Surrogate-model predictions

ML-r2SCAN+rVV10 gives CoAl (110) deposited on 4H-structured SiC (112̄0) (remark: this method failed its lab check) a work of separation of 3.06 J/m².
ML-r2SCAN+rVV10 gives the hexagonal ZrTe (101̄1)/orthorhombic CdUO₄ (010) interface (remark: this method failed a lab check: work of separation) a work of separation of 2.44 J/m².
ML-r2SCAN+rVV10 predicts that I41/amd Zr9S2(001) on Pnma SrIn2O4(001) (remark: this method failed a lab check: work of separation) has a work of separation of 3.05 J/m².
ML-r2SCAN+rVV10 predicts that the TiSi₂ (001) [Fddd]/orthorhombic YSi (001) interface has a work of separation of 2.07 J/m².
ML-r2SCAN+rVV10 predicts that the rhombohedral NdAlO₃ (112̄0)/cubic Y₂O₃ (110) interface has a work of separation of 1.77 J/m².
ML-r2SCAN+rVV10 gives the hexagonal C (0001)/cubic BaMoO₃ (111) interface a work of separation of 1.43 J/m².
ML-r2SCAN+rVV10 predicts that the orthorhombic Cu₃Ge (100)/cubic ZrW₂ (110) interface has a work of separation of 4.1 J/m².
ML-r2SCAN+rVV10 gives the hexagonal Pt₂Ge (101̄0)/tetragonal Hf₃Si₂ (100) interface a work of separation of 5.28 J/m².
ML-r2SCAN+rVV10 gives Fm-3m Au(110) on I4/mcm Mo2B(001) a work of separation of 3.56 J/m².
ML-r2SCAN+rVV10 gives the cubic BaMoO₃ (100)/cubic NiMnSb (100) interface a work of separation of 2.9 J/m².
ML-r2SCAN+rVV10 predicts that the cubic CoSi (110)/hexagonal Co (0001) interface has a work of separation of 3.67 J/m².
ML-r2SCAN+rVV10 predicts that the tetragonal RuO₂ (100)/orthorhombic NiB (111) interface has a work of separation of 2.03 J/m².
ML-r2SCAN+rVV10 gives R-3m RbHoSe2(10-14) on I-42d CuGaS2(110) a work of separation of 0.48 J/m².
ML-r2SCAN+rVV10 gives the tetragonal MnF₂ (100)/cubic ThNiSn (110) interface a work of separation of 1.55 J/m².
ML-r2SCAN+rVV10 predicts that the tetragonal TiSb₂ (110)/tetragonal FePt (100) interface has a work of separation of 3.42 J/m².
ML-r2SCAN+rVV10 predicts that P4/nmm PrOI(001) on R-3m Ba3Nb2O8(01-12) has a work of separation of 0.26 J/m².
ML-r2SCAN+rVV10 predicts that Ba (110) deposited on VSi₂ (112̄1) (remark: this method has passed no lab check, and failed one on pairs that react) has a work of separation of 1.74 J/m².
ML-r2SCAN+rVV10 gives I4/mcm Hf2Si(211) on P-421m BaS3(100) (remark: this method failed a lab check: work of separation) a work of separation of 2.83 J/m².
ML-r2SCAN+rVV10 predicts that the hexagonal BaAgSb (101̄2)/tetragonal ZnF₂ (100) interface has a work of separation of 0.93 J/m².
ML-r2SCAN+rVV10 gives the hexagonal Tc (101̄1)/orthorhombic ZrSi₂ (010) interface a work of separation of 5.36 J/m².
ML-r2SCAN+rVV10 predicts that the tetragonal Ta₂Si (112)/tetragonal Pd₄S (100) interface has a work of separation of 4.69 J/m².
ML-r2SCAN+rVV10 predicts that the orthorhombic Cr₃C₂ (001)/orthorhombic KCuO₂ (010) interface (remark: this method failed a lab check: work of separation) has a work of separation of 0.6 J/m².
ML-r2SCAN+rVV10 gives the cubic LiTl (110)/cubic TiNiSn (110) interface (remark: this method failed a lab check: work of separation) a work of separation of 2.01 J/m².
ML-r2SCAN+rVV10 predicts that the hexagonal Ti₃AlC₂ (0001)/monoclinic MnPS₃ (001) interface (remark: this method failed a lab check: work of separation) has a work of separation of 3.26 J/m².